Properties predicted by machine learning for real and hypothetical materials (not first-principles results)

When BaMgZr₃Al₁₆Fe₃ (Pmm2) is calculated with ML-DFT (r2SCAN), the shear modulus is 68 GPa.
When MnTeO₃ (Pnma) is calculated with ML-r²SCAN+U, the shear modulus is 45.8 GPa.
When NdMgAsO (P4/nmm) is calculated with ML-DFT (r2SCAN), the shear modulus is 40.9 GPa.
We ran ML-r²SCAN+U on Mn₂TiSi₄O₁₂ (P1̄) and found that its shear modulus is 51 GPa.
When YTi₃BiO₉ (Fmm2) is calculated with ML-DFT (r2SCAN), the shear modulus is 74 GPa.
We ran ML-DFT (r2SCAN) on YTiB4 (Pbam) and found that its shear modulus is 193 GPa.
We ran ML-r²SCAN+rVV10 on TaNbW₂S₈ (Pmm2) and found that its shear modulus is 36.3 GPa.
When U₂TiCo₂Ge₁₅Ru (P4/mmm) is calculated with ML-DFT (r2SCAN), the shear modulus is 70 GPa.